Machine-learning estimates, not calculations

Within estimated r²SCAN+rVV10, copper (100) [Fm-3m] on Sr2SnS4 (010) [Ama2] (remark: this method failed a lab check: work of separation) is found to have a W_sep of 0.91 J m⁻².